Estimates, from a fitted model

Columns: ML-estimated band gap [electron volts]; ML-estimated low-frequency dielectric constant
TbSBr is 3.38 11
Li2P0.08Zr0.92TeO6 is 4.09 22
MgBaO$_4$Si is 6.75 10
AlRbS$_2$ is 4.57 7.4
BiRbCs$_2$Cl$_6$ is 3.34 10
NdP$_6$ (space group Pm$\bar{3}$m) is 0.70 15
In$_{0.2}$Ga$_{1.8}$O$_3$ is 4.64 11
K8V2WO12 is 3.27 8
Hg$_9$K$_6$Ba$_2$I$_{28}$ is 2.54 11
Al$_{0.98}$Tb$_{0.02}$VO$_4$ is 3.33 8
ZnCu2SnO4 is 1.65 10
Cu0.15Zn0.85O is 2.82 9
AlNa$_3$As$_2$ is 1.36 13
Ba$_{0.94}$Tl$_{0.06}$SmCuS$_3$ is 2.21 14
CuCl$_{0.25}$O$_{0.75}$ is 1.59 9
AlErO3 is 7.85 16
GaSbS$_4$ is 2.53 11
Na$_{0.5}$K$_{0.5}$AsSe$_2$ is 1.89 13
Al$_{0.83}$Ga$_{0.17}$N is 5.39 9
FeNa$_2$Ge$_3$Se$_8$ is 1.86 10
Na$_2$S$_4$SiZn (space group Pc) is 3.79 9
Li$_{0.2}$Zn$_{1.24}$Ge$_{0.76}$Ga$_{0.8}$N$_3$ is 2.92 10
LiHoO2 is 6.10 13
Mg$_{0.3}$Ba$_{0.7}$GeO$_2$ is 3.03 13
Hf$_{0.45}$Zr$_{0.55}$SnTe$_4$ is 0.30 32
ZnCo$_2$O$_2$ is 1.61 15
TiSiO4 (space group I41/amd) is 4.28 15
In1.9Bi0.1O3 is 3.57 15
ZrMnSe$_3$ (space group Pnma) is 1.11 25
Al$_{0.05}$Ga$_{0.95}$N is 3.43 10
In$_{0.1}$Rh$_{1.9}$O$_3$ is 1.48 15
Zn$_{0.98}$Sc$_{0.02}$O is 3.33 8